Machine-learning estimates, not calculations

## DyH2(111)/CoGa3(100)
ML-estimated r2SCAN+rVV10 results
ideal work of separation: 1.83 J/m2

## Nb6C5(021)/MoP(10-10)
ML-estimated r2SCAN+rVV10 results
ideal work of separation: 2.62 J/m2

## PtGe(101)/Sr4As2O(101)
ML-estimated r2SCAN+rVV10 results
remark: this method failed a lab check: work of separation
ideal work of separation: 1.49 J/m2

## R3m NiS(02-21) on P-3m1 SrMg2N2(10-11)
ML-estimated r2SCAN+rVV10 results
remark: this method failed a lab check: work of separation
ideal work of separation: 1.09 J/m2

## YPt3(100)/TaSi2(0001)
ML-estimated r2SCAN+rVV10 results
ideal work of separation: 4.85 J/m2

## SrMg(100)/WSi2(101)
ML-estimated r2SCAN+rVV10 results
ideal work of separation: 2.52 J/m2

## Pm-3m RbCaF3(110) on I-42d AgAlTe2(110)
ML-estimated r2SCAN+rVV10 results
ideal work of separation: 0.87 J/m2

## P42/nmc ZrO2(100) on F-43m HoNiSb(110)
ML-estimated r2SCAN+rVV10 results
ideal work of separation: 1.66 J/m2

## CoPt(001)/ErSb(100)
ML-estimated r2SCAN+rVV10 results
ideal work of separation: 2.84 J/m2

## Zn(0001)/Gd2Ti2O7(100)
ML-estimated r2SCAN+rVV10 results
remark: this method failed a lab check: work of separation
ideal work of separation: 0.56 J/m2

## R32 Ni3Se2(01-12) on P4/mmm FePd(101)
ML-estimated r2SCAN+rVV10 results
ideal work of separation: 1.77 J/m2

## TmTl(100)/ZnSnAs2(100)
ML-estimated r2SCAN+rVV10 results
remark: this method failed a lab check: work of separation
ideal work of separation: 2.61 J/m2

## LiCoO2(10-14)/ThOS(001)
ML-estimated r2SCAN+rVV10 results
ideal work of separation: 0.59 J/m2

## Cu(111)/VTc(100)
ML-estimated r2SCAN+rVV10 results
ideal work of separation: 3.68 J/m2

## Dy(0001)/KLaTe2(0001)
ML-estimated r2SCAN+rVV10 results
remark: this method failed a lab check: work of separation
ideal work of separation: 0.62 J/m2

## Pmmn TaNi3(001) on Pnma BaBr2(001)
ML-estimated r2SCAN+rVV10 results
remark: this method failed a lab check: work of separation
ideal work of separation: 0.86 J/m2

## WSe2(0001)/tetragonal PbTiO3(100)
ML-estimated r2SCAN+rVV10 results
ideal work of separation: 0.45 J/m2

## ScGe(111)/Zr2InN(0001)
ML-estimated r2SCAN+rVV10 results
ideal work of separation: 2.99 J/m2

## TaB(001)/Ba2Bi2O5(100)
ML-estimated r2SCAN+rVV10 results
remark: this method failed a lab check: work of separation
ideal work of separation: 1.93 J/m2

## Ca(110)/SrTa2O6(001)
ML-estimated r2SCAN+rVV10 results
remark: this method failed a lab check: work of separation
ideal work of separation: 1.47 J/m2

## CoSn(0001)/body-centered cubic W(111)
ML-estimated r2SCAN+rVV10 results
ideal work of separation: 4.85 J/m2

## Nb3Pt(110)/SrGa4(103)
ML-estimated r2SCAN+rVV10 results
ideal work of separation: 3.08 J/m2

## YPt2(110)/Gd2O3(110)
ML-estimated r2SCAN+rVV10 results
remark: this method failed a lab check: work of separation
ideal work of separation: 1.74 J/m2

## Mo2GaC(0001)/Co2Al9(011)
ML-estimated r2SCAN+rVV10 results
ideal work of separation: 4.32 J/m2

## AlB2(0001)/TiW(111) [bcc (111)]
ML-estimated r2SCAN+rVV10 results
ideal work of separation: 4.38 J/m2

## PtGe(001)/SrMg2Sb2(10-11)
ML-estimated r2SCAN+rVV10 results
remark: this method failed a lab check: work of separation
ideal work of separation: 1 J/m2

## CaSe(100)/ZnGa2Te4(001)
ML-estimated r2SCAN+rVV10 results
ideal work of separation: 0.76 J/m2

## LiTl(111)/SiSe2(010)
ML-estimated r2SCAN+rVV10 results
remark: this method failed a lab check: work of separation
ideal work of separation: 0.51 J/m2

## ZrN(100)/V3Si(110)
ML-estimated r2SCAN+rVV10 results
ideal work of separation: 3.39 J/m2

## Be(10-10)/GaAs(110)
ML-estimated r2SCAN+rVV10 results
remark: this method failed a lab check: work of separation
ideal work of separation: 1.33 J/m2

## Pm-3m VRh3(100) on R-3m NaInSe2(10-11)
ML-estimated r2SCAN+rVV10 results
remark: this method failed a lab check: work of separation
ideal work of separation: 2.36 J/m2

## Nb3Al2C(100)/BaSiF6(10-10)
ML-estimated r2SCAN+rVV10 results
remark: this method failed a lab check: work of separation
ideal work of separation: 0.79 J/m2